Predictions of a model fitted to DFT for real and hypothetical materials.

Calculations on Ba$_{2}$Nb$_{3}$CuTe$_{13}$Mo$_{2}$ in Amm2, #38 with ML-DFT (r2SCAN) yield a K$_{0}$ of 30.3 GPa.

With ML-r2SCAN+rVV10 and PBEsol+U, we obtain for Mn$_{2}$VS$_{3}$ (manganese vanadium sulfide) in Immm, #71 a static relative permittivity of 17.8.

With ML-DFT (r2SCAN), we obtain for a (100) slab of Ru-Ti-Sn compound Ru$_{2}$TiSn in Fm-3m, #225 (from the bulk band edges) an ionization potential (IP) of 2.99 eV.

Calculations on Y$_{3}$SiCN in P-3m1, #164 with ML-DFT (r2SCAN) yield an ω$_{p}$ of 3.00 eV.

With ML-r2SCAN+rVV10, we obtain for amorphous 73GeO$_{2}$–13SiO$_{2}$–9ZnO–5HfO$_{2}$ (mol%) (remark: a learned potential made the glass) a per-atom formation energy of -1.97 eV per atom.

With ML-DFT (r2SCAN), we obtain for Y6Fe21B21Pd5Au4 in Immm an ω$_{p}$ of 2.05 eV.

Calculations on the interface between amorphous P$_{0.6}$Be$_{0.4}$O$_{1.9}$ and gallium nitride with ML-r2SCAN with hybrid band edges (remark: a learned potential made the glass; this method failed a lab check) yield a conduction band offset (insulator relative to the semiconductor) of 4.61 eV.

Calculations on a neutral Ir vacancy in Y5Ir13 in P-6m2 (Ir-rich) with ML-DFT (r2SCAN) yield a formation enthalpy of 0.56 eV.